Formula	Symmetry	Theory	Remark	Result
Y(0001) on top of rutile-type OsO2(101)	-	ML-r2SCAN+rVV10	this method failed a lab check	interface separation energy 5.26 J/m²
PbZr0.5Hf0.5O3/K0.5Ag0.5Ta0.25Nb0.75O3 on Sr0.5Pb0.5Zr0.75Ti0.25O3(001)	-	an ML model of a dielectric-dependent hybrid with spin–orbit coupling	this method failed a lab check	barrier height for holes going from PbZr0.5Hf0.5O3 to K0.5Ag0.5Ta0.25Nb0.75O3 0.48 eV
Fe2S7Sr3	I4/mmm	ML-GGA-PBEsol	-	intrinsic resistivity at 300 K 58 μΩ-cm
AlB2Be15Na3O22Zn	P-1	ML-r²SCAN	-	optical permittivity ε_opt 2.74